Estimates, from a fitted model

# ML-estimated Hill shear modulus [GPa]
AlGe 39.6
Ti<sub>0.25</sub>Nb<sub>0.75</sub>B<sub>1.97</sub> 233
TbTa 34.7
Co2O3 113
Sc<sub>3</sub>Si<sub>2</sub> 70
Ti<sub>0.99</sub>Au<sub>0.01</sub>C<sub>0.98</sub> 191
Sr<sub>2</sub>H<sub>2</sub>Se<sub>2</sub>O<sub>7</sub> 23.1
BaMn<sub>2</sub>C 34.6
Mo<sub>2</sub>N<sub>2</sub>O 116
MnBe<sub>2</sub> 114
CaIr 38.9
Mo0.01Ti0.99B1.97 263
Mn<sub>2.02</sub>Pt<sub>0.98</sub>In 40.0
NiPt8 76
ZrTa 28.1
BaO3Ta 100
GaBi3TeS9 17.0
Gd<sub>2</sub>Ga<sub>3</sub> 46.2
Ti<sub>4</sub>GaN<sub>3</sub> 127
Mn0.98Sr0.002Mg0.008Ca0.01CO3 47.6
Ta<sub>12</sub>TeO<sub>33</sub> 63
Zn<sub>0.74</sub>Fe<sub>0.18</sub>Cd<sub>0.064</sub>Mg<sub>0.016</sub>Al<sub>2</sub>O<sub>4</sub> 98
KGe<sub>6</sub> 30.7
Zr<sub>2.44</sub>Ni<sub>2</sub>Sn<sub>0.56</sub> 52